Sc$_{2}$PtIn [Fm$\bar{3}$m, #225] was studied in ML-r2SCAN meta-GGA, where its heat of formation equals -0.84 eV atom⁻¹.